Machine-learning estimates.

Formula; Space group; Functional; Result
Mo2O8Rb3; C2/m, monoclinic; ML-r²SCAN; ΔHf -2.1 eV per atom
Zn5Cd2Hg3As5Cl5; Pna21; ML-r²SCAN and r²SCAN+rVV10; static dielectric constant ε0 11